Approximate values: calculated results with some random noise added.

This section concerns LaSc0.25In0.75O3/BaSn0.5Ge0.5O3 on LaSc0.25In0.75O3(001) (remark: this method failed a lab check: barrier for electrons), whose CBO (second layer relative to the first layer) in approximate dielectric-dependent hybrid with spin–orbit coupling is -3.70 eV.
Approximate HSE06 predicts the pair binding energy (positive = bound) for (B_Si–B_Si)× formed from B_Si× + B_Si× for B on Si's site next to B on Si's site in α-quartz SiO2 (P3221) (remark: the host may rearrange around B_Si–B_Si(0)) to be 2.02 eV.
For the SiGe (Ge fraction 0.84375)–SiGe (Ge fraction 0.5) heterointerface, strained to Ge (001), the CBO (second layer relative to the first layer) at the approximate HSE06 with spin–orbit coupling level of theory is -0.38 eV.
Modelling β-Al1.25In0.5Ga0.25O3/β-Al0.75In0.5Ga0.75O3 on β-Al1.25In0.5Ga0.25O3(−201) (remark: this method failed a lab check: barrier for holes) with approximate dielectric-dependent hybrid with spin–orbit coupling, one finds that the VBO (first layer relative to the second layer) is -0.32 eV.
For a system consisting of C2/m CuAl(11-2) on I-42d ZnCN2(110) (remark: this method failed a lab check: a barrier's change between two metals on one substrate), the approximate r2SCAN+rVV10 with HSE06 band edges Schottky barrier height for holes is about 2.89 eV.
Our approximate HSE06 estimate of the pair binding energy (positive = bound) for neutral pair from neutral constituents for a complex of a Be-on-Ga substitution and a Ga vacancy in alpha-gallium(III) nitride (remark: Be_Ga–v_Ga(0) can rearrange into a lower defect; Be_Ga–v_Ga can rearrange into a lower defect) is 1.04 eV.
Next is Mn substituting for Al, Ga or In at the In₀.₅Al₀.₅As/In₀.₅Ga₀.₅As(001) interface (1.44×10¹⁴ atoms/cm²), where approximate r2SCAN puts the relative energy when substituting for Al in the first In₀.₅Al₀.₅As atomic layer (main interface site = 0) at 0.07 eV.
Within the approximate HSE06 approximation, the energy of segregation to the interface from within GaAs for Zn_Al or Zn_Ga at the Al₀.₅Ga₀.₅As/GaAs(001) interface (1.56×10¹⁴ atoms/cm²) takes the value 0.0 eV.
Here the energy of segregation to the interface from within Al₀.₂₅Ga₀.₇₅As for Cu_i at the Al₀.₂₅Ga₀.₇₅As/GaAs(001) heterointerface (0.78×10¹⁴ atoms/cm²) is given by approximate r2SCAN as -0.01 eV.
The approximate r2SCAN data give the unrelaxed W_ad for crystalline Ta3WN4 on amorphous Al2O3 with 4.5 O/nm² between them (remark: a learned potential made the glass) as about 2.42 J m⁻².
The entry for Ge_Al or Ge_Ga at the Al₀.₂₅Ga₀.₇₅As/GaAs(001) interface (1.56×10¹⁴ atoms/cm²) records the approximate HSE06 energy of segregation to the interface from within GaAs as 0.0 eV.
